# Learned estimates of DFT results for possibly hypothetical materials

(100)-oriented tetragonal Sc4SiTe3 surface [I4/mmm] / ML-r²SCAN / vacuum work function 3.43 eV
amorphous indium phosphorus germanium oxide (P/(In+P+Ge) = 0.35, Ge/(In+P+Ge) = 0.05) / ML-r²SCAN+rVV10 (remark: a learned potential made the glass) / modulus of elasticity in tension 80 GPa